HfPtGa₂ [Fm3̄m] was studied in ML-DFT-r2SCAN, where its longitudinal speed of sound equals 4.0 km s⁻¹.
Y₅SiBi₄ [I4/m] was studied in ML-DFT-r2SCAN, where its longitudinal speed of sound equals 3.8 km s⁻¹.
Within ML-DFT-r2SCAN, Hf₃TlGa₂S₆ [Cmmm] is found to have a longitudinal speed of sound of 3.7 km s⁻¹.
Within ML-DFT-r2SCAN, AuCdTl [P63/mmc] is found to have a longitudinal speed of sound of 2.5 km s⁻¹.
Within ML-r2SCAN+rVV10, KBaP [Cm] is found to have a longitudinal speed of sound of 3.4 km s⁻¹.
Within ML-r2SCAN+rVV10, NbS₂Cl₂ [C2/m] is found to have a longitudinal speed of sound of 4.0 km s⁻¹.
Bi₂LuGaO₆ [P2₁/c] was studied in ML-DFT-r2SCAN, where its longitudinal speed of sound equals 5.1 km s⁻¹.
Mg2NiIn8 [Pm] was studied in ML-DFT-r2SCAN, where its longitudinal speed of sound equals 3.2 km s⁻¹.
Within ML-DFT-r2SCAN, MgPdIn₄ [I4/mcm] is found to have a longitudinal speed of sound of 3.6 km s⁻¹.
MnHfV₂O₈ [C2/m] was studied in ML-DFT-r2SCAN, where its longitudinal speed of sound equals 5.6 km s⁻¹.
K₃LiSb₃H₁₃O₁₆ [P1̄] was studied in ML-DFT-r2SCAN, where its longitudinal speed of sound equals 4.1 km s⁻¹.
Within ML-r2SCAN+U, Sr₂MgBeAs₄O₁₆ [P2₁/c] is found to have a longitudinal speed of sound of 5.0 km s⁻¹.
Ba₂ZnCuSc₂F₁₄ [C2/c] was studied in ML-r2SCAN+U, where its longitudinal speed of sound equals 4.7 km s⁻¹.
Within ML-r2SCAN+rVV10, Nb₃Sb₃Te [Amm2] is found to have a longitudinal speed of sound of 5.0 km s⁻¹.
Within ML-DFT-r2SCAN, Ca₂FeCu₃Si₃Mo [Pnma] is found to have a longitudinal speed of sound of 5.9 km s⁻¹.
V₂IrGa [P4/mmm] was studied in ML-DFT-r2SCAN, where its longitudinal speed of sound equals 5.4 km s⁻¹.